Task: estimate the ML-r²SCAN+rVV10 with HSE06 band edges result for the Pt(111)/single-layer phosphorene junction (remark: this method failed a lab check).
Answer: electron barrier height 0.37 eV

Task: estimate the ML-r²SCAN+rVV10 result for amorphous In-P-Ge-O (cation ratio In:P:Ge = 69:28:3) (remark: a learned potential made the glass).
Answer: Young's modulus 85 GPa

Q: What does ML-DFT-r2SCAN give for largely disordered Ca on top of a-Al2O3, with 2 interfacial O atoms per nm² (remark: a learned potential made the glass; this method failed a lab check)?
A: The effective work function is 3.13 eV.

Q: What does ML-DFT-r2SCAN give for Gd6Ga11TaO28 (space group C2)?
A: The compression modulus is 161 GPa.

Task: estimate the ML-DFT-HSE06 result for trigonal Ga2Ge2As2Se4S (space group P3m1, trigonal).
Answer: predicted energy gap 1.12 eV

Task: estimate the ML-r²SCAN+rVV10 with HSE06 band edges result for the NaCl(001) (rock salt structure)–Al3Sc(111) interface.
Answer: electron barrier height 2.80 eV

Q: What does ML-DFT-r2SCAN give for the (100) surface of tetragonal LuZrN2 (space group P4/nmm, tetragonal)?
A: The surface energy σ is 1.58 J/m².

Task: estimate the ML-RPBE result for the (0001) surface of trigonal ZrGa4C4 (space group P-3m1, trigonal).
Answer: DFT-RPBE adsorption energy E_ads of C 4.09 eV

Q: What does ML-r²SCAN+rVV10 give for amorphous C90Ge10 oxide (remark: a learned potential made the glass)?
A: The ρ is 2.93 g cm⁻³.

Q: What does ML-DFT-r2SCAN give for Al5Fe5CuCN8 (space group Pmm2)?
A: The predicted energy gap is 0.00 eV.

Q: What does ML-DFT-r2SCAN give for tetragonal Mg2Sc14CuS24 (space group P4/mmm, tetragonal)?
A: The compression modulus is 79 GPa.

Task: estimate the ML-HSE06+D3 result for tetragonal Ba2Mg5Ag8Te10Se (space group I4/mmm, tetragonal).
Answer: enthalpy of formation -0.78 eV/atom

Q: What does ML-r²SCAN+rVV10 with HSE06 band edges give for trigonal HfS2(0001)/orthorhombic Y3TaO7(100)?
A: The Ev(film) - Ev(substrate) is -0.43 eV.

Task: estimate the ML-DFT-r2SCAN result for Zr2BeBN (space group R-3m).
Answer: plasma energy ħω_p (r2SCAN) 3.87 eV

Task: estimate the ML-DFT-r2SCAN result for monoclinic YSnNbO6 (space group P21/c, monoclinic).
Answer: mean κ_lat at room temperature with no phonon–isotope scattering (r2SCAN phonon BTE) 4.6 W m⁻¹ K⁻¹

Task: estimate the ML-DFT-HSE06 result for V on Bi's site in Ca6Bi2AsP (space group P21/c) (remark: further charges may be stable).
Answer: (0/+1) CTL above the VBM 0.39 eV

Q: What does ML-DFT-r2SCAN give for the (101) surface of orthorhombic Ho3Cu3MgSi2 (space group Pnma, orthorhombic)?
A: The WF is 3.16 eV.

Task: estimate the ML model of a dielectric-dependent hybrid with spin–orbit coupling result for the NaNbO3–K0.5Ag0.5Ta0.25Nb0.75O3 heterointerface on LSAT(001) (remark: this method failed a lab check).
Answer: Ev(first layer) - Ev(second layer) -0.75 eV

Task: estimate the ML-DFT-PBEsol result for BaRhAs2 (space group Cmcm).
Answer: compression modulus 83 GPa

Q: What does ML-DFT-r2SCAN give for the (100) surface of tetragonal Lu2MnFe4Ni25Ir4 (space group P4/m, tetragonal)?
A: The surface energy σ is 2.40 J/m².

Q: What does ML-r²SCAN+rVV10 with HSE06 band edges give for the TiO2(101) (anatase structure)–Cu(111) interface?
A: The electron barrier height is 0.15 eV.

Q: What does ML-r²SCAN+rVV10 with HSE06 band edges give for C2/c SrSiO3(100) on C2/m Ba3V2O8(100), fit 2?
A: The Ev(film) - Ev(substrate) is -0.39 eV.

Q: What does ML-r²SCAN+rVV10 give for orthorhombic Eu2Bi3 (space group Immm, orthorhombic)?
A: The predicted energy gap is 0.00 eV.

Q: What does ML-DFT-r2SCAN give for La2CuAu (space group Pmn21)?
A: The intraband plasma frequency is 2.60 eV.